Surrogate-model predictions

Crystal  Space group  Case  Method  Result
diamond-cubic Ge  -  nearest-neighbour pair of the F_i defect and Be at a site normally held by Ge  estimated HSE06  binding energy (positive if they attract) (Fermi level at the valence band's top) 1.25 eV
hafnon, HfSiO4  -  B on the Hf site paired with Mn on the Hf site  ML-estimated HSE06  Fermi-level-dependent binding energy at the conduction band's bottom -1.54 eV
wurtzite ZnO  -  yttrium at a zinc site next to interstitial hydrogen  surrogate HSE06  neutral binding energy -0.24 eV
bixbyite In2O3  -  extra Cl atom between lattice sites directly beside one N atom in place of a host O atom  estimated HSE06  binding energy (positive if they attract) (Fermi level at the host's own trapped hole's level) -1.32 eV
zinc-blende SiGe  -  Sb occupying one Ge site in the first coordination shell of a single B atom replacing Ge, an ordered alloy  ML-HSE06  charge-conserving binding energy for B_Ge(-1) + Sb_Ge(+1) → B_Ge–Sb_Ge(0) 0.32 eV
monoclinic ZrO2  -  complex of a Sr atom occupying a Zr site and a Te atom occupying an O site  estimated HSE06  fixed-charge binding energy for Sr_Zr(-2) + Te_O(0) → Sr_Zr–Te_O(-2) 0.66 eV
rutile TiO2  -  Mo at a Ti site beside C at an O site  surrogate HSE06  binding energy evaluated at the host's own trapped hole's level -0.61 eV
wurtzite GaN  P63mc  Br atom occupying a N site next to a La_Ga substitution  ML-predicted HSE06  binding energy (positive if they attract) (Fermi level at mid-gap) 0.19 eV
zinc-blende InP  F-43m  Ga on P's site next to P on In's site  ML-HSE06  binding energy (positive if they attract) (between neutral defects) 2.5 eV
monoclinic HfO2  -  N atom at an interstitial site beside a F interstitial  surrogate HSE06  pair binding energy at total charge +2 1.42 eV
2H-MoS2  P63/mmc  complex of the C-on-Mo substitution and a single Ga atom replacing Mo at nearest-neighbour separation  surrogate HSE06  binding energy in the neutral charge state 0.7 eV
InGaZnO4  P2/m  Ga vacancy beside Ge replacing a Zn atom, an ordered alloy  estimated HSE06  binding energy of the +2 complex 0.4 eV
fluorite CeO2  -  B on Ce's site next to interstitial F  ML-HSE06  binding energy of the complex formed via B_Ce(+2) + F_i(0) → B_Ce–F_i(+2) 1.37 eV
rock-salt MgO  -  Lu on the Mg site next to a H interstitial  estimated HSE06  binding energy of the neutral pair 3.38 eV
θ-Al2O3  -  complex of Mg at an Al site and a Sc atom occupying an Al site  surrogate HSE06  charge-conserving binding energy for Mg_Al(0) + Sc_Al(0) → Mg_Al–Sc_Al(0) 0.21 eV
HfZrO4  Pc  Ga_Zr-O_i pair, an ordered alloy  ML-HSE06  Fermi-level-dependent binding energy at the conduction band's bottom 0.01 eV
3C-SiC  -  Au on C's site next to Te on Si's site  surrogate HSE06  binding energy (attraction positive) for Au_C(-3) + Te_Si(+2) → Au_C–Te_Si(-1) 3.2 eV
tetragonal SrTiO3  -  first-neighbour pair formed by the Li-on-Ti substitution and Si on the Sr sublattice  estimated HSE06  binding energy (Fermi level at mid-gap) 0.63 eV
hexagonal BN  -  Ba substituting for B with Ta on the B sublattice as its nearest neighbour  ML-estimated HSE06  binding energy (positive if they attract) (Ba_B(-1) + Ta_B(0) → Ba_B–Ta_B(-1)) 1.08 eV
zinc-blende ZnS  F-43m  La on Zn's site next to Re on Zn's site  estimated HSE06  binding energy (positive if they attract) (between neutral defects) 1.01 eV
β-Ga2O3  -  Li replacing a Ga atom next to interstitial C  ML-predicted HSE06  binding energy (positive if they attract) (Li_Ga(-2) + C_i(+1) → Li_Ga–C_i(-1)) 1.6 eV
rutile SnO2  P42/mnm  complex of Sb substituting for Sn and a Cu_i interstitial  ML-predicted HSE06  binding energy (positive if they attract) (Sb_Sn(+1) + Cu_i(+2) → Sb_Sn–Cu_i(+3)) -0.8 eV
wurtzite AlN  P63mc  Mg_Al-Sb_Al pair  ML-HSE06  binding energy (positive if they attract) (Fermi level at the conduction band's bottom) -0.22 eV
zinc-blende ZnSe  F-43m  vacancy left by a missing Se atom and the In-on-Zn substitution on neighbouring sites  estimated HSE06  fixed-charge binding energy (q = +1) 0.71 eV
bixbyite Y2O3  -  F occupying one O site with Ga substituting for Y as its nearest neighbour  surrogate HSE06  binding energy for E_F pinned at the conduction band's bottom 0.07 eV
CuAu-I ordered InGaAs2  P-4m2  tin replacing an indium atom beside substitutional sodium on the indium sublattice, an ordered alloy  ML-HSE06  binding energy associated with Na_In(-2) + Sn_In(+1) → Na_In–Sn_In(-1) 0.54 eV
α-quartz GeO2  -  Si on the O site paired with Y in place of one Ge atom  ML-HSE06  complex binding energy, Si_O(-2) + Y_Ge(-1) → Si_O–Y_Ge(-3) -0.75 eV
sphalerite-type CdTe  -  interstitial H atom next to one C atom in place of a host Te atom  ML-HSE06  binding energy for E_F pinned at the conduction band's bottom 1.54 eV
wurtzite BeO  -  nearest-neighbour configuration of Hf substituting for Be and the Hf_Be substitutional defect  ML-predicted HSE06  charge-conserving binding energy for Hf_Be(+1) + Hf_Be(+1) → Hf_Be–Hf_Be(+2) 1.04 eV
diamond cubic Si  -  Co at an interstitial site and a single Si interstitial on neighbouring sites  ML-HSE06  energy lowering upon pairing, Co_i(+1) + Si_i(0) → Co_i–Si_i(+1) 1.04 eV
low quartz (SiO2)  -  Cu_Si-Zr_Si complex  surrogate HSE06  binding energy, neutral complex from neutral partners 0.76 eV
C  Fd-3m  P_C-H_i pair  estimated HSE06  binding energy (positive if they attract) (Fermi level at the valence band's top) -1.22 eV